Compound; Symmetry; Case; Functional; Remark; Result
Cu (001) coating on C49-structured TiSi2 (111); -; -; ML-r2SCAN+rVV10; this method failed a lab check; work of separation 2.85 J/m²
Hf3Zn4B4; P-3m1; (0001) surface; ML-r2SCAN; -; work function 4.52 eV
orthorhombic Sc2SnO5; Pnnm; -; ML-HSEsol; -; formation energy -2.96 eV per atom
amorphous SiO2/HfO2 with an oxide layer of 75% Bi and 25% Rb; -; -; ML-r2SCAN; "a learned potential made the glass; this method failed a lab check; the HfO2 is largely crystalline"; threshold shift -1.168 V
rhombohedral rhodium trifluoride (RhF3); R-3c; Rh self-interstitial; ML-HSE06; further charges may be stable; transition level above valence band (0/-1) 2.83 eV
orthorhombic LiBiMgO4; Imma; (110) facet; ML-r2SCAN; -; surface energy 0.90 J/m²
orthorhombic CuScSn2Se5; Cmc21; -; ML-HSE06; -; estimated band gap 0.00 eV
KTaO3/YAl0.75Sc0.25O3 interface, pseudomorphic on SrTiO3(001); -; -; an ML model of a dielectric-dependent hybrid + spin-orbit coupling; this method failed a lab check; hole barrier from the first layer into the second 0.00 eV
rhombohedral Li2Mg3Si2; R3m; -; ML-r2SCANh; without LO-TO splitting; highest zone-center phonon 390 cm⁻¹
cubic TiC (100) contact on cubic ScAuSn (110); -; -; ML-r2SCAN+rVV10 with HSE06 band edges; this method failed a lab check; electron barrier 0.13 eV
CdHg4Te5; I-4; (120) surface; ML-r2SCAN; -; surface energy 0.18 J/m²
tetragonal Ti18Hg6WN11; I4mm; (112) facet; ML-r2SCAN; -; surface energy 1.70 J/m²
Zr6Al6InN6; Pca21; -; ML-r2SCAN; -; phonon-limited resistivity at 300 K 31.3 μΩ cm
orthorhombic ScCo6Al5; Cmmm; -; ML-r2SCAN; -; plasma frequency 3.48 eV
B2 YAg (110)/TiO4 (100) (P4/mcc) junction; -; -; ML-r2SCAN+rVV10; this method failed a lab check; work of separation 5.54 J/m²
1L BiOCl in contact with Ti2CCl2; -; -; ML-r2SCAN+rVV10 with HSE06 band edges; this method failed a lab check; electron barrier 0.04 eV
L12 VIr3 (100) contact on tetragonal ZnGeAs2 (110); -; -; ML-r2SCAN+rVV10 with HSE06 band edges; this method failed a lab check; electron barrier 0.44 eV
amorphous Sb30Se49S21; -; -; ML-r2SCAN+rVV10; a learned potential made the glass; formation energy -0.10 eV/atom
orthorhombic Mg2ZnCdHg2Se2S4; Pmn21; -; ML-r2SCAN; -; electronic permittivity by r2SCAN 5.87
cubic LiTi2O4; Fd-3m; (331) facet; ML-r2SCAN; -; surface energy 1.24 J/m²
non-crystalline (SiO2)0.47(TiO2)0.46(WO3)0.07; -; -; ML-r2SCAN+rVV10; a learned potential made the glass; Young's modulus 67 GPa
Al0.25Ga0.75As0.875Sb0.125/In0.3125Ga0.6875As0.8125P0.1875 interface, pseudomorphic on GaAs(110); -; -; ML-HSE06 + spin-orbit coupling; this method failed a lab check; electron barrier from the first layer into the second -0.33 eV
MgO; Fm-3m; interstitial H; an ML model of the study of a defect (r2SCAN, against HSE06's band edges); further charges may be stable; defect's formation energy in mid-gap, under the growth that favours it 2.67 eV
triclinic La2Sn2O5; P-1; -; ML-r2SCAN+rVV10; -; electron effective mass 0.89 electron masses